Surrogate-model predictions

* zinc-blende GaSb, interstitial Ta atoms in the +1 charge state: ML-estimated r2SCAN migration barrier 1.38 eV
* C, Pt(i)^+2, diamond-cubic: ML-predicted r2SCAN migration enthalpy 4.47 eV
* Cu2O in Pn-3m, Si on interstitial sites in charge state +4, cuprite: ML-HSE06 activation energy for migration 1.24 eV
* SiC in P63mc, migration of interstitial ruthenium, 4H, charge +1: ML-r2SCAN activation energy for migration 2.31 eV
* TiO2 in P42/mnm, As atom at an interstitial site [+3], rutile: ML-HSE06 kinetic barrier to long-range diffusion 1.15 eV
* monoclinic ZrO2, Mo interstitial [0]: ML-predicted r2SCAN activation energy for migration 2.58 eV
* Al2O3, diffusing W interstitials in charge state 0, θ-phase: surrogate r2SCAN migration barrier 0.8 eV
* β-Si3N4, +1 state of diffusing Nb interstitials: estimated HSE06 migration barrier 0.85 eV